Output of a DFT surrogate for possibly hypothetical materials.

Calculations on the interface between Cu(111) and YTaO$_{4}$(010) with ML-r²SCAN+rVV10 with HSE06 band edges yield an electron barrier of 1.19 eV.

Calculations on the interface between Pt(001) and Al$_{2}$SiO$_{5}$(101) with ML-r²SCAN+rVV10 with HSE06 band edges yield an electron barrier of 3.63 eV.

With ML-r²SCAN+rVV10 with HSE06 band edges, we obtain for TiAl(101) on Ta2O5(110) (B-type pentoxide structure) an electron barrier of 0.75 eV.

With ML-r²SCAN+rVV10 with HSE06 band edges, we obtain for the interface between Hf(0001) and diamond-type C(111) an electron barrier of 4.00 eV.

With ML-r²SCAN+rVV10 with HSE06 band edges, we obtain for the interface between Tl(0001) and MgF$_{2}$(110) an electron barrier of 2.09 eV.

With ML-r²SCAN+rVV10 with HSE06 band edges, we obtain for the interface between Cr(110) and CaWO$_{4}$(001) an electron barrier of 1.14 eV.

Calculations on Pt3Sn(111) on Ta2O5(111) (B-type pentoxide structure) with ML-r²SCAN+rVV10 with HSE06 band edges yield an electron barrier of 1.54 eV.

Calculations on the interface between La(001) and CaO(110) with ML-r²SCAN+rVV10 with HSE06 band edges yield an electron barrier of 1.08 eV.

With ML-r²SCAN+rVV10 with HSE06 band edges, we obtain for the interface between Pb(111) and WO$_{3}$(001) an electron barrier of 0.28 eV.

With ML-r²SCAN+rVV10 with HSE06 band edges, we obtain for the interface between CoAl(110) and MoO$_{3}$(100) an electron barrier of 0.33 eV.

Calculations on Rh(111) on La2O3(0001) (A-type sesquioxide structure) with ML-r²SCAN+rVV10 with HSE06 band edges yield an electron barrier of 2.63 eV.

Calculations on the interface between Ba(110) and Ca-terminated CaZrO$_{3}$(010) with ML-r²SCAN+rVV10 with HSE06 band edges yield an electron barrier of 0.79 eV.

Calculations on Cu(111) on Si3N4(10−10) (β-silicon nitride structure) with ML-r²SCAN+rVV10 with HSE06 band edges yield an electron barrier of 3.70 eV.

With ML-r²SCAN+rVV10 with HSE06 band edges, we obtain for the interface between Bi(0001) and Mg-terminated KMgF$_{3}$(001) an electron barrier of 4.97 eV.

With ML-r²SCAN+rVV10 with HSE06 band edges, we obtain for the interface between Tl(0001) and tetragonal zirconia-type HfO$_{2}$(101) an electron barrier of 1.71 eV.

With ML-r²SCAN+rVV10 with HSE06 band edges, we obtain for the interface between Rh(001) and InTaO$_{4}$($\bar{1}$11) an electron barrier of 2.30 eV.